Surrogate-model predictions

| compound | space group | case | theory | remark | result |
|---|---|---|---|---|---|
| 4H-CSi | - | As dopant on a Si site paired with a Cu dopant on a C site (As_Si–Cu_C) | surrogate hybrid DFT (HSE06) | shallow levels aren't counted | (2+/+) double donor level above the valence band 0.04 eV |
| wurtzite GaN | P63mc | Br on N's site next to Zr on Ga's site | ML-hybrid DFT (HSE06) | shallow levels aren't counted | (3+/+) transition level above the valence band 2.29 eV |
| o-HfO2 | Pca21 | W dopant on a Hf site paired with Fe at an interstitial site (W_Hf–Fe_i) | ML-estimated hybrid DFT (HSE06) | shallow levels aren't counted | (2+/+) double donor level above the valence band 3.24 eV |
| α-Al2O3 | R-3c | Ga on Al's site next to Sr on Al's site | surrogate hybrid DFT (HSE06) | shallow levels aren't counted | (2+/+) double donor level above the valence band 0.34 eV |